Surrogate-model predictions for known or invented materials (not calculations).

When SrYTi2O6 (Pmn21, no. 31) is calculated with ML-r2SCAN meta-GGA, the states at Fermi level is 0.21 per eV per atom.
We ran ML-r2SCAN+rVV10 on TeS2 (R-3m, no. 166) and found that its vibrational free energy (1000 K) is -422 meV/atom.
When Rb4Ba5SnGeP7 (P21/c, no. 14) is calculated with ML-r2SCAN+rVV10, the vibrational free energy (1000 K) is -478 meV/atom.
When ordered MnTe0.5S1.5 (Pm, no. 6) is calculated with ML-r2SCAN meta-GGA, the states at Fermi level with spin-orbit coupling is 0.32 per eV per atom.
When Rb2CeBr4Cl2 (Immm, no. 71) is calculated with ML-r2SCAN+rVV10, the distance to the next valence band of its spin is 0.06 eV.
When InAl2SbAs2 (Cmc21, no. 36) (calculated at 300 K) is calculated with ML-r2SCAN+rVV10, the heat capacity weighted anharmonic linewidth percent of frequency is 0.4.
When Ba2SrC2O7 (I4/mmm, no. 139) is calculated with ML-r2SCAN shifted to the HSE06 gap, the refractive index at 589 nm (across c) is 1.8.
When Mg3SiO5 (I4/mcm, no. 140) is calculated with ML-DD-r2SCANH with spin-orbit coupling, the excess of the least direct gap over the band gap by DD-r2SCANH is 0.00 eV.